Surrogate-model predictions

When Nb on In's site next to Si on In's site in bixbyite In2O3 in Ia-3 is calculated with ML-estimated HSE06, the binding energy of the pair in charge state +3 is -0.08 eV.
When the -1 state of Cr_C bound to a nearest-neighbour C vacancy in 4H-SiC is calculated with ML-estimated HSE06, the activation energy for migration is 4.08 eV.
We ran surrogate HSE06 on a complex of Al occupying one In site and an empty In lattice site at nearest-neighbour separation in crystalline InGaZnO4, with Ga and Zn ordered in rows and found that its binding energy (positive if they attract) (between neutral defects) is 0.36 eV.
We ran surrogate HSE06 on Si on O's site next to interstitial Ni in hexagonal La2O3 and found that its binding energy associated with Si_O(0) + Ni_i(0) → Si_O–Ni_i(0) is 1.09 eV.